Estimated by a model fitted to DFT

At the ML-estimated r2SCAN+rVV10 level, a film of BaSrTi2O6(110) [perovskite (100)] on LiBr(100) shows a work of separation of 1 J/m².

At the ML-estimated r2SCAN+rVV10 level, Ba(110)/Ga-terminated Ti2GaC(0001) (remark: this method has passed no lab check, and failed one on pairs that react) shows a work of separation of 1.9 J/m².

At the ML-estimated r2SCAN+rVV10 level, a film of TaB2(0001) on ThNi2(10-11) shows a work of separation of 4.1 J/m².

According to ML-estimated r2SCAN+rVV10, a film of Fe2B(001) on HoMg(100) has a work of separation of 3.8 J/m².

At the ML-estimated r2SCAN+rVV10 level, Pm-3m AuZn(100) on I-42m Cu2HgSiTe4(001) (remark: this method failed a lab check: work of separation) shows a work of separation of 1.2 J/m².

According to ML-estimated r2SCAN+rVV10, Fd-3m NdPt2(100) on Pm-3m FeCo(110) has a work of separation of 3.5 J/m².

According to ML-estimated r2SCAN+rVV10, a film of RuAl(111) on GeSb2Te4(0001) (remark: this method failed a lab check: work of separation) has a work of separation of 2.7 J/m².

At the ML-estimated r2SCAN+rVV10 level, a film of GaP(100) on BaSrTi2O6(110) [perovskite (100)] shows a work of separation of 1.4 J/m².